the Cd0.375Zn0.625Te/Cd0.25Zn0.75Te interface, strained to ZnTe (001) was studied in ML-HSE06 + SOC (remark: this method failed a lab check), where its hole barrier from the first layer into the second equals 0.03 eV.
the Ga0.75In0.25As/Al0.6875In0.3125As interface, strained to InP (001) was studied in ML-HSE06 + SOC (remark: this method failed a lab check), where its hole barrier from the first layer into the second equals 0.39 eV.
Within ML-HSE06 + SOC, In0.5Al0.125Ga0.375As/GaAs0.0625P0.3125Sb0.625 on InP(110) (remark: this method failed a lab check) is found to have a hole barrier from the first layer into the second of -0.48 eV.
Within ML-HSE06 + SOC, the In0.3125Al0.6875As0.3125P0.6875/In0.25Ga0.75As0.75P0.25 interface, strained to GaAs (001) (remark: this method failed a lab check) is found to have a hole barrier from the first layer into the second of -0.61 eV.
the In0.5Ga0.5As0.9375P0.0625/InP0.875As0.125 interface, strained to MgS0.8125Te0.1875 (110) was studied in ML-HSE06 + SOC (remark: this method failed a lab check), where its hole barrier from the first layer into the second equals 0.32 eV.
Within ML-HSE06 + SOC, the InSb0.1875P0.8125/Zn0.3125Cd0.6875S0.75Se0.25 interface, strained to InP (001) (remark: this method failed a lab check) is found to have a hole barrier from the first layer into the second of 1.16 eV.
Within ML-HSE06 + SOC, the GaSb0.6875As0.3125/Al0.5625In0.4375As interface, strained to In0.6875Ga0.3125As (001) (remark: this method failed a lab check) is found to have a hole barrier from the first layer into the second of 0.76 eV.
Within ML-HSE06 + SOC, the Ga0.1875Al0.8125As/Al0.125In0.875As interface, strained to GaAs (001) (remark: this method failed a lab check) is found to have a hole barrier from the first layer into the second of -0.67 eV.
Within ML-HSE06 + SOC, MgSe/Cd0.5625Mg0.4375S on MgS0.5Se0.375Te0.125(001) (remark: this method failed a lab check) is found to have a hole barrier from the first layer into the second of 0.09 eV.
Within ML-HSE06 + SOC, ZnSe0.4375Te0.5625/Hg0.4375Cd0.5625Se on InP(001) (remark: this method failed a lab check) is found to have a hole barrier from the first layer into the second of 0.20 eV.
Within ML-HSE06 + SOC, the Ga0.375Al0.625As/Al0.625In0.375P interface, strained to Al0.0625Ga0.9375P (001) (remark: this method failed a lab check) is found to have a hole barrier from the first layer into the second of 0.55 eV.
the GaSb0.5As0.5/Ge interface, strained to GaAs (110) was studied in ML-HSE06 + SOC (remark: this method failed a lab check), where its hole barrier from the first layer into the second equals 0.04 eV.